Approximate values from a learned model for known or invented materials (not first-principles results).

With ML-r2SCAN+U, we obtain for TiSnO4 [Pmma, No. 51] a predicted least direct gap of 2.5 eV.
With ML-r2SCAN+rVV10, we obtain for CsRb2CaCl5 [Immm, No. 71] a predicted least direct gap of 5.4 eV.
Calculations on K3LiZn2H8 [P-3m1] with ML-HSE06 yield a predicted least direct gap of 5.4 eV.
With ML-HSE06, we obtain for ZnGa2SnP4 [I-42m, No. 121] a predicted least direct gap of 2.0 eV.
Calculations on Ba3Al2O8 [R-3m, No. 166] with ML-HSE06 yield a predicted least direct gap of 5.0 eV.
Calculations on Cs3Ag2B5S9O [P-1, No. 2] with ML-HSE06 yield a predicted least direct gap of 3.8 eV.
With ML-r2SCAN, we obtain for CaLa2Y2Si4S14 [R3m, No. 160] a predicted least direct gap of 2.2 eV.
With ML-PBEsol, we obtain for SrLaScSiO6 [F-43m, No. 216] a predicted least direct gap of 3.6 eV.
With ML-HSE06, we obtain for Rb2Mn(TeO4)F3 [P2_1/c, No. 14] a predicted least direct gap of 3.6 eV.
Calculations on RbBaRhF6 [F-43m] with ML-HSE06 yield a predicted least direct gap of 4.6 eV.
With ML-r2SCAN+U, we obtain for MgSiF6 [Fm-3m, No. 225] a predicted least direct gap of 8.3 eV.
Calculations on Na6Hf2O7 [P-1, No. 2] with ML-r2SCAN+rVV10 yield a predicted least direct gap of 3.6 eV.
With ML-r2SCAN+U, we obtain for CaYAgFeO6 [P1] a predicted least direct gap of 0.6 eV.
Calculations on PuHf2O6 [P4_2/mnm, No. 136] with ML-HSE06 yield a predicted least direct gap of 3.6 eV.
With ML-HSE06, we obtain for Ta3O6P [Pa-3, No. 205] a predicted least direct gap of 2.1 eV.
Calculations on SrMg3WO7 [R3, No. 146] with ML-HSE06 yield a predicted least direct gap of 4.7 eV.
Calculations on BaCa(SeO3)2 [C2/c, No. 15] with ML-r2SCAN yield a predicted least direct gap of 4.6 eV.
Calculations on SrMnTi2O6 [P4_2mc, No. 105] with ML-HSE06 yield a predicted least direct gap of 2.6 eV.
Calculations on CsSr2(BO3)Cl2 [R32, No. 155] with ML-r2SCAN yield a predicted least direct gap of 5.0 eV.
Calculations on Be2In3GaSi2O12 [P-1, No. 2] with ML-r2SCAN+U yield a predicted least direct gap of 3.3 eV.
Calculations on Na2CdSiS4 [C2] with ML-HSE06+D3 yield a predicted least direct gap of 3.9 eV.
Calculations on Mn(SeO4)F [P-1, No. 2] with ML-HSE06 yield a predicted least direct gap of 3.1 eV.
Calculations on ZnBi2ZrN4 [P4/n, No. 85] with ML-r2SCAN yield a predicted least direct gap of 1.3 eV.
Calculations on Ag6SiO4(SO4) [I41/amd] with ML-HSE06 yield a predicted least direct gap of 1.0 eV.